Machine-learning estimates, not calculations

Q: What does ML-r²SCAN+rVV10 give for the ScNbO4(010)/OsAl2(001) interface?
A: The work of interfacial separation is 1.8 J/m2.

Q: What does ML-r²SCAN+rVV10 give for cubic perovskite-type KTaO3(110) with a Pb(111) overlayer (remark: this method failed a lab check: a work of adhesion's change between two substrates)?
A: The work of separation (WoS) is 0.4 J/m2.